Surrogate-model predictions for real and hypothetical materials (not first-principles results).

Calculations on the cubic NaF(100)/orthorhombic InGaN2(100) [wurtzite (11-20)] heterojunction with ML-r²SCAN+rVV10 with HSE06 band edges yield a hole barrier from the film into the substrate of -4.97 eV.
Calculations on the tetragonal SrMoO4(001)/orthorhombic SrSi6N8(010) heterojunction with ML-r²SCAN+rVV10 with HSE06 band edges yield a hole barrier from the film into the substrate of -2.72 eV.
With ML-r²SCAN+rVV10 with HSE06 band edges, we obtain for I4/mmm Bi2O2Te(103) on Pnnm RuAs2(001) a hole barrier from the film into the substrate of -0.01 eV.
Calculations on the orthorhombic Sb2S3(100)/tetragonal CuGaS2(101) heterojunction with ML-r²SCAN+rVV10 with HSE06 band edges yield a hole barrier from the film into the substrate of -0.62 eV.
With ML-r²SCAN+rVV10 with HSE06 band edges, we obtain for the cubic Ca3SnO(110)/cubic SrF2(111) heterojunction a hole barrier from the film into the substrate of 7.04 eV.
With ML-r²SCAN+rVV10 with HSE06 band edges, we obtain for the cubic Mg2Sn(110)/rhombohedral AlF3(10-14) heterojunction a hole barrier from the film into the substrate of 7.04 eV.
Calculations on the hexagonal MgTe(11-20)/orthorhombic ScAlN2(010) [wurtzite (10-10)] heterojunction with ML-r²SCAN+rVV10 with HSE06 band edges yield a hole barrier from the film into the substrate of 0.63 eV.
With ML-r²SCAN+rVV10 with HSE06 band edges, we obtain for the P-AuBr(001)/trigonal MgBr2(0001) heterojunction a hole barrier from the film into the substrate of 2.18 eV.
Calculations on the orthorhombic ZnSb(001)/tetragonal SnO2(100) heterojunction with ML-r²SCAN+rVV10 with HSE06 band edges yield a hole barrier from the film into the substrate of 3.42 eV.
With ML-r²SCAN+rVV10 with HSE06 band edges, we obtain for Pm-3m LaAlO3(110) on Pbam PbZrO3(011) a hole barrier from the film into the substrate of -0.94 eV.
Calculations on the tetragonal MgF2(100)/cubic Bi2Sn2O7(110) heterojunction with ML-r²SCAN+rVV10 with HSE06 band edges yield a hole barrier from the film into the substrate of -3.65 eV.
With ML-r²SCAN+rVV10 with HSE06 band edges, we obtain for the cubic Ag2O(110)/tetragonal Bi2O2Se(101) heterojunction a hole barrier from the film into the substrate of 0.08 eV.
With ML-r²SCAN+rVV10 with HSE06 band edges, we obtain for F-43m BAs(110) on C2/c Nb2O5(100) a hole barrier from the film into the substrate of 3.42 eV.
Calculations on the monoclinic HfO2(10-1)/α-SnWO4(010) heterojunction with ML-r²SCAN+rVV10 with HSE06 band edges yield a hole barrier from the film into the substrate of -1.99 eV.
Calculations on the defect chalcopyrite ZnIn2Se4(100)/cubic Ge(111) heterojunction, lattice match 2 with ML-r²SCAN+rVV10 with HSE06 band edges yield a hole barrier from the film into the substrate of -1.21 eV.
With ML-r²SCAN+rVV10 with HSE06 band edges, we obtain for the rhombohedral RbErS2(10-14)/rhombohedral MoS2(0001) heterojunction (remark: 4f levels left out) a hole barrier from the film into the substrate of 0.27 eV.
Calculations on the HfO2(010) (Pbca)/tetragonal Pb2ZrTiO6(110) [perovskite (100)] heterojunction with ML-r²SCAN+rVV10 with HSE06 band edges yield a hole barrier from the film into the substrate of -1.18 eV.
Calculations on the γ-Li3PO4(100)/double perovskite Ca3WO6(001) heterojunction, lattice match 3 with ML-r²SCAN+rVV10 with HSE06 band edges yield a hole barrier from the film into the substrate of -0.82 eV.
Calculations on the cubic InSb(110)/zinc-blende ZnTe(111)B heterojunction with ML-r²SCAN+rVV10 with HSE06 band edges yield a hole barrier from the film into the substrate of 0.55 eV.
With ML-r²SCAN+rVV10 with HSE06 band edges, we obtain for P-3m1 Tm2O2S(01-11) on Pn-3m SiC2N4(111) (remark: 4f levels left out) a hole barrier from the film into the substrate of 0.69 eV.
Calculations on the tetragonal AlInP2(100) [zincblende (110)]/hexagonal WSe2(0001) heterojunction with ML-r²SCAN+rVV10 with HSE06 band edges yield a hole barrier from the film into the substrate of -0.60 eV.
Calculations on Pmn21 AgCd2GaS4(010) on C2/m As2Se3(100) with ML-r²SCAN+rVV10 with HSE06 band edges yield a hole barrier from the film into the substrate of -0.63 eV.
Calculations on the monoclinic Ag2SiS3(001)/cubic ScF3(100) heterojunction with ML-r²SCAN+rVV10 with HSE06 band edges yield a hole barrier from the film into the substrate of 5.46 eV.
Calculations on the tetragonal Ba2ZrO4(001)/rhombohedral InGaZnO4(11-20) heterojunction with ML-r²SCAN+rVV10 with HSE06 band edges yield a hole barrier from the film into the substrate of 0.00 eV.
With ML-r²SCAN+rVV10 with HSE06 band edges, we obtain for the orthorhombic BaPdS2(010)/orthorhombic Na2S5(001) heterojunction a hole barrier from the film into the substrate of 0.89 eV.
Calculations on the tetragonal BaCu2O2(100)/tetragonal CdZnTe2(100) [zincblende (110)] heterojunction with ML-r²SCAN+rVV10 with HSE06 band edges yield a hole barrier from the film into the substrate of -0.21 eV.
With ML-r²SCAN+rVV10 with HSE06 band edges, we obtain for the cubic SnTe(100)/orthorhombic Sr2SnS4(010) heterojunction a hole barrier from the film into the substrate of 2.20 eV.
Calculations on the tetragonal ZnSnP2(110)/tetragonal Bi2O2Se(103) heterojunction with ML-r²SCAN+rVV10 with HSE06 band edges yield a hole barrier from the film into the substrate of 0.56 eV.
Calculations on Fm-3m Na2O(110) on F-43m ErAuSn(110), fit 2 with ML-r²SCAN+rVV10 with HSE06 band edges (remark: 4f levels left out) yield a hole barrier from the film into the substrate of -3.73 eV.
With ML-r²SCAN+rVV10 with HSE06 band edges, we obtain for F-43m ZnTe(110) on I-4 Cu2ZnGeTe4(001) a hole barrier from the film into the substrate of -0.38 eV.
With ML-r²SCAN+rVV10 with HSE06 band edges, we obtain for the scheelite CaWO4(001)/rhombohedral IrF3(10-11) heterojunction a hole barrier from the film into the substrate of -2.18 eV.
Calculations on the trigonal MgCl2(0001)/rhombohedral ZnTiO3(0001) heterojunction with ML-r²SCAN+rVV10 with HSE06 band edges yield a hole barrier from the film into the substrate of -2.15 eV.